Surrogate-model predictions

1. R-3c Ti2O3(0001) on Fm-3m Au(111): ML-estimated r²SCAN+rVV10 work of separation 2.32 J/m²
2. Fm-3m Au(111) on Pm-3m CsCl(110): ML-estimated r²SCAN+rVV10 (remark: this method failed a lab check: work of separation) work of separation 0.44 J/m²
3. YIr2(110) (Fd-3m) on top of C(110) (Fd-3m): ML-estimated r²SCAN+rVV10 (remark: this method failed a lab check: work of separation) work of separation 4.31 J/m²
4. Pnma NiGe(101) on Pm-3m SmRh(110): ML-estimated r²SCAN+rVV10 work of separation 2.8 J/m²
5. CuTe(001) (Pmmn) on top of RbHoSe2(10-14) (R-3m): ML-estimated r²SCAN+rVV10 (remark: this method failed a lab check: work of separation) work of separation 0.3 J/m²
6. I4/mcm Nb5Si3(100) on Cmcm Hf3AlN(021): ML-estimated r²SCAN+rVV10 work of separation 3.87 J/m²
7. InTe(100) (Fm-3m) on top of Ho(10-11) (P6_3/mmc): ML-estimated r²SCAN+rVV10 work of separation 2.11 J/m²
8. Pm-3m TaIr3(100) on Pnnm CrB4(101): ML-estimated r²SCAN+rVV10 work of separation 5.46 J/m²
9. X1 oxyorthosilicate-type La2SiO5(−101)/Ag(001) interface: ML-estimated r²SCAN+rVV10 (remark: this method failed a lab check: a work of adhesion's change between two substrates) work of separation 0.71 J/m²
10. Ti3AlC(100) (Pm-3m) on top of YbPd(111) (Pm-3m): ML-estimated r²SCAN+rVV10 work of separation 3.05 J/m²
11. BaZnO2(10-10) (P3_121) on top of Ho2O2Se(0001) (P-3m1): ML-estimated r²SCAN+rVV10 work of separation 1.27 J/m²
12. CaMoO4(101) (I4_1/a) on top of Si(100) (Fd-3m): ML-estimated r²SCAN+rVV10 work of separation 0.89 J/m²
13. Fm-3m NbC(100) on Fm-3m TaN(100): ML-estimated r²SCAN+rVV10 work of separation 3.5 J/m²
14. Fm-3m AcH2(110) on F-43m CdTe(110): ML-estimated r²SCAN+rVV10 (remark: this method failed a lab check: work of separation) work of separation 1.01 J/m²
15. Fm-3m Cu(100) on P-3m1 Ti2O(01-11): ML-estimated r²SCAN+rVV10 work of separation 2.9 J/m²
16. lithium niobate-type LiNbO3(11−20)/CuZn(110) interface: ML-estimated r²SCAN+rVV10 (remark: this method failed a lab check: a work of adhesion's change between two substrates) work of separation 0.74 J/m²
17. Hf2Ge(211) (I4/mcm) on top of CaS(100) (Fm-3m): ML-estimated r²SCAN+rVV10 (remark: this method failed a lab check: work of separation) work of separation 0.91 J/m²
18. LuPd(100) (Pm-3m) on top of HfB12(100) (Fm-3m): ML-estimated r²SCAN+rVV10 work of separation 4.31 J/m²
19. TaMoN(001) (P4/nmm) on top of SrTiO3(100) (Pm-3m): ML-estimated r²SCAN+rVV10 (remark: this method failed a lab check: work of separation) work of separation 1.63 J/m²
20. LaRh(010) (Cmcm) on top of NdGa2(10-11) (P6/mmm): ML-estimated r²SCAN+rVV10 work of separation 1.86 J/m²
21. I41/a CaZnF4(112) on P-3m1 MgBr2(0001): ML-estimated r²SCAN+rVV10 work of separation 0.26 J/m²
22. Nb3B4(001) (Immm) on top of Rh(111) (Fm-3m): ML-estimated r²SCAN+rVV10 work of separation 5.31 J/m²
23. Ru(0001) (P6_3/mmc) on top of NbTe2(20-1) (C2/m): ML-estimated r²SCAN+rVV10 work of separation 2.06 J/m²
24. HfO2(111) (baddeleyite type)/Sr(111) interface: ML-estimated r²SCAN+rVV10 (remark: this method failed a lab check: a work of adhesion's change between two substrates) work of separation 0.98 J/m²
25. PtSb(10-11) (P6_3/mmc) on top of MgV2O6(001) (C2/m): ML-estimated r²SCAN+rVV10 (remark: this method failed a lab check: work of separation) work of separation 0.59 J/m²
26. Bi(01-12) (R-3m) on top of Ti2O(01-11) (P-3m1): ML-estimated r²SCAN+rVV10 work of separation 1.95 J/m²
27. Fe3Si(110) (Fm-3m) on top of Ta2B(101) (I4/mcm): ML-estimated r²SCAN+rVV10 work of separation 4.78 J/m²
28. Os(10-10) (P6_3/mmc) on top of TaNi2(001) (I4/mmm): ML-estimated r²SCAN+rVV10 work of separation 5.42 J/m²
29. Gd2BiO2(103) (I4/mmm) on top of Rh(110) (Fm-3m): ML-estimated r²SCAN+rVV10 work of separation 2.4 J/m²
30. Ti3InN(100) (Pm-3m) on top of GeTe(111) (Fm-3m): ML-estimated r²SCAN+rVV10 (remark: this method failed a lab check: work of separation) work of separation 2.13 J/m²
31. VNi3(112) (I4/mmm) on top of InF3(0001) (R-3c): ML-estimated r²SCAN+rVV10 (remark: this method failed a lab check: work of separation) work of separation 1.36 J/m²
32. Cr2AlC(0001) (P6_3/mmc) on top of Tm(0001) (P6_3/mmc): ML-estimated r²SCAN+rVV10 work of separation 3.86 J/m²